Values estimated by a neural network for known or invented materials:

ML-r2SCAN meta-GGA gives Hf5Ge3 on 4H-SiC(0001) an interface energy of 1.83 J/m².
ML-r2SCAN meta-GGA gives a Ta/ZnS(001) Schottky contact an interface energy of 0.14 J/m².
ML-r2SCAN meta-GGA predicts that a Sc$_3$Si$_5$/3C-SiC(001) Schottky contact has an interface energy of 1.84 J/m².
ML-r2SCAN meta-GGA predicts that a NbIr/AlP(001) Schottky contact has an interface energy of 0.93 J/m².